Within ML-r2SCAN+rVV10, Rb₄ZnHBr₄Cl (P4̄) is found to have a ΔE_f of -1.61 eV atom⁻¹.
CdInFe₃O₅ (P4mm) was studied in ML-r²SCAN, where its ΔE_f equals -1.33 eV atom⁻¹.
Ba9Ti6Bi10Pd8 (P21/m) was studied in ML-r²SCAN, where its ΔE_f equals -0.81 eV atom⁻¹.
Within ML-r²SCAN, AgIrF₅ (C2/c) is found to have a ΔE_f of -1.53 eV atom⁻¹.